Task: estimate the ML-r2SCAN+rVV10 result for BaLa2Ga2As4 (space group P21/c) (at 300 K).
Answer: isotopically pure lattice thermal conductivity 2.05 W/(m K)

Task: estimate the ML-r2SCAN result for SrIn2(P2O7)2 (space group C2/c, #15) (at 300 K).
Answer: isotopically pure lattice thermal conductivity 1.36 W/(m K)

Q: What does ML-r2SCAN give for KRuInH6 (space group P312) (at 300 K)?
A: The isotopically pure lattice thermal conductivity is 4.3 W/(m K).

Q: What does ML-r2SCAN give for PtCd3O8 (space group Cmmm, #65) (temperature: 300)?
A: The mean lattice thermal conductivity with one isotope of each element at 300 K by the Boltzmann equation in r2SCAN is 8.3 W/(m K).

Q: What does ML-r2SCAN give for Mg3BeS4 (space group P-43m, #215)?
A: The mean lattice thermal conductivity with one isotope of each element at 300 K by the Boltzmann equation in r2SCAN is 23.0 W/(m K).

Task: estimate the ML-r2SCAN+rVV10 result for Cs2BeGeTe4 (space group I-42m).
Answer: mean lattice thermal conductivity with one isotope of each element at 300 K by the Boltzmann equation in r2SCAN 1.26 W/(m K)

Q: What does ML-r2SCAN+rVV10 give for Zn2SnGeAs4 (space group I-4, #82) (at 300 K)?
A: The isotopically pure lattice thermal conductivity is 17.1 W/(m K).

Task: estimate the ML-r2SCAN result for Ba2Cu(LaO3)2 (space group P2_1, #4) (at 300 K).
Answer: isotopically pure lattice thermal conductivity 1.59 W/(m K)

Task: estimate the ML-r2SCAN+rVV10 result for Cs3InSb2 (space group Pbca) (temperature: 300).
Answer: mean lattice thermal conductivity with one isotope of each element at 300 K by the Boltzmann equation in r2SCAN 0.262 W/(m K)

Task: estimate the ML-r2SCAN+rVV10 result for Bi2Mg8Te5 (space group I-4m2, #119) (at 300 K).
Answer: isotopically pure lattice thermal conductivity 3.7 W/(m K)

Task: estimate the ML-r2SCAN result for SrBe6ON4 (space group C2/c, #15) (at 300 K).
Answer: isotopically pure lattice thermal conductivity 13.0 W/(m K)

Task: estimate the ML-r2SCAN result for CaZnH5C7SeO2 (space group P-1) (at 300 K).
Answer: isotopically pure lattice thermal conductivity 1.87 W/(m K)

Task: estimate the ML-r2SCAN result for Cd5OSe4 (space group I-4m2, #119) (at 300 K).
Answer: isotopically pure lattice thermal conductivity 2.92 W/(m K)

Q: What does ML-r2SCAN+U give for Ni3(AlO3)2 (space group Pnnm, #58) (at 300 K)?
A: The isotopically pure lattice thermal conductivity is 14.9 W/(m K).

Task: estimate the ML-r2SCAN result for Ca2YbRuO6 (space group P2_1/c, #14) (at 300 K).
Answer: isotopically pure lattice thermal conductivity 4.1 W/(m K)

Q: What does ML-r2SCAN give for Sn7GeO8(SO4)8 (space group C2/c, #15) (temperature: 300)?
A: The mean lattice thermal conductivity with one isotope of each element at 300 K by the Boltzmann equation in r2SCAN is 0.98 W/(m K).

Q: What does ML-r2SCAN give for Sr2Y2O5 (space group Ima2, #46) (temperature: 300)?
A: The mean lattice thermal conductivity with one isotope of each element at 300 K by the Boltzmann equation in r2SCAN is 2.72 W/(m K).

Q: What does ML-r2SCAN give for LiCdTaO4 (space group Pnma, #62) (temperature: 300)?
A: The mean lattice thermal conductivity with one isotope of each element at 300 K by the Boltzmann equation in r2SCAN is 2.35 W/(m K).

Q: What does ML-r2SCAN+rVV10 give for ordered Cd0.375Zn0.625I2 (space group C2, #5) (temperature: 300)?
A: The mean lattice thermal conductivity with one isotope of each element at 300 K by the Boltzmann equation in r2SCAN is 0.277 W/(m K).

Q: What does ML-r2SCAN+rVV10 give for Rb3VTe3S (space group Pnma, #62) (temperature: 300)?
A: The mean lattice thermal conductivity with one isotope of each element at 300 K by the Boltzmann equation in r2SCAN is 0.309 W/(m K).

Q: What does ML-r2SCAN+U+rVV10 give for FeSn2(GaO3)2 (space group Pnnm, #58) (at 300 K)?
A: The isotopically pure lattice thermal conductivity is 3.5 W/(m K).

Q: What does ML-r2SCAN+rVV10 give for K7LiCr8Te14Se2 (space group R3m, #160)?
A: The mean lattice thermal conductivity with one isotope of each element at 300 K by the Boltzmann equation in r2SCAN is 1.43 W/(m K).

Q: What does ML-r2SCAN give for Sr3In2As4 (space group C2/c, #15)?
A: The mean lattice thermal conductivity with one isotope of each element at 300 K by the Boltzmann equation in r2SCAN is 1.19 W/(m K).

Q: What does ML-r2SCAN give for Ba2SrC3S9 (space group Pnma, #62)?
A: The mean lattice thermal conductivity with one isotope of each element at 300 K by the Boltzmann equation in r2SCAN is 0.57 W/(m K).

Q: What does ML-r2SCAN+rVV10 give for BaY2ZrTe6 (space group P-31m, #162)?
A: The mean lattice thermal conductivity with one isotope of each element at 300 K by the Boltzmann equation in r2SCAN is 1.55 W/(m K).

Task: estimate the ML-r2SCAN+rVV10 result for Ga2GeSe (space group I-42d, #122).
Answer: mean lattice thermal conductivity with one isotope of each element at 300 K by the Boltzmann equation in r2SCAN 10.2 W/(m K)

Q: What does ML-r2SCAN give for CsLaO2 (space group R-3m) (at 300 K)?
A: The isotopically pure lattice thermal conductivity is 3.6 W/(m K).

Task: estimate the ML-r2SCAN result for YGaO3 (space group Pnma).
Answer: mean lattice thermal conductivity with one isotope of each element at 300 K by the Boltzmann equation in r2SCAN 7.1 W/(m K)

Q: What does ML-r2SCAN give for RaNb2O3(PO4)2 (space group R-3c) (at 300 K)?
A: The isotopically pure lattice thermal conductivity is 1.62 W/(m K).

Task: estimate the ML-r2SCAN+rVV10 result for Ca4LaBiTe4 (space group Cm, #8) (temperature: 300).
Answer: mean lattice thermal conductivity with one isotope of each element at 300 K by the Boltzmann equation in r2SCAN 4.0 W/(m K)

Q: What does ML-r2SCAN give for B9C2N9 (space group R3m, #160) (temperature: 300)?
A: The mean lattice thermal conductivity with one isotope of each element at 300 K by the Boltzmann equation in r2SCAN is 251 W/(m K).

Q: What does ML-r2SCAN give for Ba2CaSO6 (space group Fm-3m, #225) (at 300 K)?
A: The isotopically pure lattice thermal conductivity is 7.1 W/(m K).